Within ML-r2SCAN+rVV10, Mg$_2$Au$_3$ (space group P4/nmm) is found to have a ΔE$_f$ of -0.5 eV atom⁻¹.
amorphous Hf43Al22Ti21Ga14 oxide was studied in ML-r2SCAN+rVV10 (remark: a learned potential made the glass), where its density (d) equals 6.7 g/cm^3.
Within ML-DFT (r2SCAN), a-Al$_2$O$_3$ covered by Pb$_3$Pt (remark: a learned potential made the glass) is found to have an unrelaxed work of adhesion of 0.2 J/m2.
HfTi$_{12}$Pb$_3$O$_{32}$ (space group C2) was studied in ML-r2SCANh, where its ΔE$_f$ equals -2.9 eV atom⁻¹.
Within ML-hybrid DFT (HSE06), Be3Zn2Cu4Te9 (space group P21/m) is found to have a predicted band-gap energy of 0.0 eV.
Within ML-DFT (r2SCAN), the (120) BeAl$_3$As$_3$Se surface (space group Pmn2$_1$) is found to have a surface formation energy of 0.7 J/m2.
A neutral vacancy on the O sublattice in CaMn(BO$_3$)$_2$ (space group R$\bar{3}$) (O-rich) was studied in ML-hybrid DFT (HSE06), where its E$_f$ equals 3.4 eV.
Within ML-r2SCAN+rVV10 with HSE06 band edges, the cubic MgAl$_2$O$_4$(100)/cubic MgIn$_2$S$_4$(100) heterointerface is found to have a barrier height for holes going from MgAl$_2$O$_4$ to MgIn$_2$S$_4$ of -1.9 eV.
Within ML-r2SCAN+U and HSE06, CeGa$_2$O$_4$Br (space group P$\bar{1}$) is found to have a static dielectric constant κ of 14.
Within ML-r2SCAN+rVV10, La$_3$YAg$_3$Ge$_3$AuSe$_{11}$ (space group P2$_1$/m) is found to have an electron effective mass of 0.5 m_0.
ThNi2Zr2C (space group P2/m) was studied in ML-PBEsol+SOC, where its intrinsic resistivity at 300 K equals 66 micro-ohm cm.
Pna21 ZnCl2(010) on P42/mnm GeO2(100) was studied in ML-r2SCAN+rVV10 with HSE06 band edges, where its barrier height for holes going from ZnCl$_2$ to GeO$_2$ equals 0.8 eV.